| Crystal | Symmetry | Theory | Remark | Result |
|---|---|---|---|---|
| LaCa5Cu4 | P4/mmm | ML-r2SCAN | - | bulk modulus 35 GPa |
| rhombohedral Bi2La2Sr3O9 | R3 | ML-r2SCAN0 | without LO-TO splitting | highest optical phonon frequency at Γ 600 1/cm |
| orthorhombic Ca3SiS | Imma | ML-r2SCAN | - | εs 25 |
| (111)-oriented tetragonal AlIn2Sc surface | P4/mmm | ML-r2SCAN | - | E_vac − EF 4.2 eV |